Surrogate-model predictions

ML-predicted r²SCAN+rVV10 run on Cmcm CaAg(001)/P-3m1 La2O3(0001) stack (remark: this method failed a lab check: work of separation) finished: work of separation = 0.98 J/m2